Output of a DFT surrogate for real and hypothetical materials

Crystal	Method	VBO (film − the substrate) [eV]
cubic PbF2 (110)/cubic VFeSb (110) interface	ML-r²SCAN+rVV10 with HSE06 band edges	-3.1
Pnma Sr2Ge(100) on Fm-3m YN(100)	ML-r²SCAN+rVV10 with HSE06 band edges	1.2
Fm-3m NaF(100) on P2/c Lu2WO6(101), fit 2	ML-r²SCAN+rVV10 with HSE06 band edges	-2.5
hexagonal AlN (11-20)/cubic Si (111) interface, fit 2	ML-r²SCAN+rVV10 with HSE06 band edges	-2.9